| crystal | symmetry | system | method | remark | result |
|---|---|---|---|---|---|
| La6Ti2O5S8 | P21/m | - | ML-r2SCAN | - | formation enthalpy -2.9 eV/atom |
| rhombohedral Pb6MgAu8 | No. 148 | (0001) surface plane | ML-r²SCAN+rVV10 | - | work function φ 4.1 eV |
| orthorhombic HfZrGe2 | No. 38 | - | ML-r2SCAN | - | shear modulus 73 GPa |
| tetragonal SrAuGa3 | No. 107 | - | ML-r2SCAN | - | electron-phonon resistivity at 300 K 15 uOhm cm |
| interface of GaAsSb (Sb content 62.5%) with AlGaAs (Al content 18.75%) on a (001) AlAs0.875P0.125 substrate | - | - | ML-HSE06 + SOC | this method failed a lab check | valence band discontinuity ΔEv (positive if higher in the first layer) 0.9 eV |
| Ti4Mo2Ag3C3 | P-3m1 | - | ML-r2SCAN | - | Drude plasma frequency 3.1 eV |
| orthorhombic Y2Co3Sn5 | No. 36 | - | ML-r2SCAN | - | electron-phonon resistivity at 300 K 73 uOhm cm |
| orthorhombic Y2Pd2O5 | No. 58 | - | ML-HSE06 | - | formation enthalpy -2.3 eV/atom |
| Ba2SmY2AlO8 | P21 | - | ML-r2SCAN | - | CBM effective mass 1.0 mₑ |
| orthorhombic Y2Cr3O12 | No. 70 | O vacancy | ML-DD-RSH-CAM | further charges may be stable | acceptor level (0/-1) above Ev 4.8 eV |
| P6/mmm ZrB2(10-11) on Fm-3m La(100) | - | - | ML-r²SCAN+rVV10 | this method failed a lab check | ideal work of separation (W_sep) 2.6 J m⁻² |
| amorphous Bi–La–O (29.2 at.% Bi, 10.8 at.% La and 60 at.% O) | - | - | ML-r2SCAN | a learned potential made the glass | DC dielectric constant 23 |
| tetragonal HfNF | No. 129 | - | ML-r²SCAN and r²SCAN+rVV10 | - | εs 24 |
| CdBi2F8 | Pnma | (102) surface, from the bulk band edges | ML-r2SCAN | - | ionisation energy 7.9 eV |
| cubic Sr2NiMoO6 | No. 225 | Sr vacancy migration, ion charge: 2, path: the easiest | ML-HSE06 on a learned potential's paths | - | Em 3.3 eV |
| interface of InAs with In0.1875Al0.75Ga0.0625As0.875Sb0.125 on a (110) InP0.9375Sb0.0625 substrate | - | - | ML-HSE06 + SOC | this method failed a lab check | conduction band discontinuity ΔEc (positive if higher in the second layer) 0.8 eV |
| orthorhombic ZrPtH3 | No. 63 | - | ML-r²SCAN, from the Fermi surface | - | mean intraband plasma frequency 4.3 eV |
| monoclinic InSbO4 | No. 14 | In-site Mg | ML-r²SCAN with HSE06 band edges | further charges may be stable | acceptor level (0/-1) above Ev 1.0 eV |
| monoclinic LiCaYH4F2 | No. 14 | - | ML-r²SCAN, averaged at 300 K, over all directions | - | ⟨mh*⟩ 0.7 mₑ |
| film of SrAu2O4(112) [I4_1/a] on BaTiO3(100) [P4mm] | - | - | ML-r²SCAN+rVV10 | this method failed a lab check | ideal work of separation (W_sep) 1.9 J m⁻² |
| orthorhombic Mg3V3Si5Sn2 | No. 25 | (111) surface plane | ML-r2SCAN | - | surface formation energy 1.1 J m⁻² |
| YN4Ge2 | P42/mnm | (100) surface | an ML model of the study of adsorption in HSE06+D4 (starting from r²SCAN's structures) | - | energy change on hydrogen adsorption using the HSE06 hybrid functional with Grimme's D4 dispersion -1.6 eV |
| LaB2O4F | Pbca | at 300 K | ML-r2SCAN | - | monoisotopic lattice thermal conductivity 2.1 W m⁻¹ K⁻¹ |
| hexagonal Ti3WN6 | No. 193 | - | ML-r2SCAN | - | B0 237 GPa |
| orthorhombic NaZr2N3 | No. 70 | - | ML-HSE06 | - | predicted energy band gap 1.9 eV |
| rhombohedral Y2Ni4ZnIn | No. 166 | - | ML-r2SCAN | - | shear modulus 34 GPa |
| cubic Ti3ZnN | No. 221 | Ti/Zn site exchange, charge: 0 | ML-r2SCAN | - | total energy change on exchanging the positions of two nearby atoms 2.7 eV |
| orthorhombic NaZn2GaS4 | No. 31 | (110) surface plane | ML-r2SCAN | - | ionisation energy 5.9 eV |
| BaSr3Ge2 | Amm2 | - | ML-r2SCAN | - | B0 27 GPa |
| Cu2CrNb3(PO4)6 | P1 | - | ML-r²SCAN+U | - | formation enthalpy -2.4 eV/atom |
| monoclinic Pr2Th4O11 | No. 15 | - | ML-r2SCAN | - | hole effective mass mp* 4 mₑ |
| triclinic Ba4Pd3O9 | No. 1 | (11-1) surface plane | ML-PBEsol | - | surface formation energy 0.9 J m⁻² |